crystal, symmetry, functional, electron effective mass [m0]
K₃Rb₃MnInI₁₆, "P3̄1m, #162", ML-r2SCAN+U+rVV10, 1.20
CuCoHF₆, "P1, #1", ML-r2SCAN+U, 15.2
Cs2CeSnSe4, P2/m, ML-r2SCAN+rVV10, 21.5
Ni2Mn3O8, Pmn21, ML-r2SCAN+U, 1.90
SrAg₅Ge₃F₁₃, "P6₃/m, #176", ML-r2SCAN meta-GGA, 1.04
Fr2NaScCl6, Fm-3m, ML-r2SCAN+rVV10, 5.2
AgZnSbTe₃, "Cm, #8", ML-r2SCAN+rVV10, 0.246
LiTiO(AsO₄), "Pnma, #62", ML-r2SCAN meta-GGA, 6.0
CsAsBrF3, P-1, ML-r2SCAN meta-GGA, 2.8
Li₃TeSe₃Cl, "R3m, #160", ML-r2SCAN+rVV10, 0.50
MgCuGeO₄·H₂O, "P2₁/c, #14", ML-r2SCAN meta-GGA, 21.0
C₂H₈N₄O₃, "P2₁/c, #14", ML-r2SCAN+rVV10, 4.8
C7H4Cu2N6, C2/c, ML-r2SCAN+rVV10, 5.0
La₂H₄S, "R3̄m, #166", ML-r2SCAN meta-GGA, 1.10
Tl₂ThTe₃, "P1̄, #2", ML-r2SCAN+rVV10, 1.06
Ba₂OSe, "P3₁21, #152", ML-r2SCAN+rVV10, 0.53
TlNbO₂F₂, "Amm2, #38", ML-r2SCAN+rVV10, 1.12
Ge(N₂H₆)F₆·H₂O, "Pnma, #62", ML-r2SCAN+rVV10, 0.70
Cu3AgP8, P21, ML-r2SCAN+rVV10, 0.47
GaKrCl2F3, Cc, ML-r2SCAN+rVV10, 3.4
Rb11Tl3CdPbCl24, Pmc21, ML-r2SCAN+rVV10, 1.31
K₄YSc₃BeO₉, "P2₁, #4", ML-r2SCAN meta-GGA, 0.84
CsTl₂NbO₄, "Pmn2₁, #31", ML-r2SCAN+rVV10, 0.74
H2PaCl6, Fm-3m, ML-r2SCAN+rVV10, 15.3